GeIr2Zn (I4/mmm)
functional: ML-r2SCAN
bulk modulus: 240 GPa

MgAl2GeN4 (P2_1, no. 4)
functional: ML-r2SCANh
electronic permittivity: 4.31

AlInTeO6 (P-31c, no. 163)
functional: ML-r2SCAN
shear modulus: 96 GPa

CdFeGaO4 (P4_122, no. 91)
functional: ML-r2SCAN
energy of formation: -1.69 eV/atom

Ba3Zr2Se7(001) (I4/mmm, no. 139)
functional: ML-r2SCAN+rVV10
ionization energy: 4.46 eV

ZnAl2Sb2O7 (R-3), temperature: 300
functional: ML-r2SCAN
mean lattice thermal conductivity with one isotope of each element at 300 K by the Boltzmann equation in r2SCAN: 5.6 W/(m K)

La5Ir2O12 (C2/m), (11-2) surface
functional: an ML model of the study of adsorption in HSE06 (starting from r2SCAN+rVV10's structures)
adsorption energy of S by HSE06: -0.32 eV

Cs(H3PO4)(H2PO4) (P2_1/c, no. 14)
functional: ML-r2SCANh
electronic permittivity: 2.20

MnTi3Mo4 (Pmmm, no. 47)
functional: ML-r2SCAN
plasma frequency: 5.09 eV

YAgTe2 (P3m1, no. 156), Dy-for-Y substitution, in the growth regime where the defect forms most readily
functional: ML-r2SCAN+rVV10 with HSE06 band edges
remark: further charges may be stable
formation energy with Fermi level in mid gap: 0.09 eV

CoTa2O7(100) (I-4m2, no. 119)
functional: ML-r2SCAN
surface energy: 0.76 J/m2

KIn5S8 (Cc, no. 9)
functional: ML-r2SCAN
remark: without LO-TO splitting
top optical phonon: 358 cm-1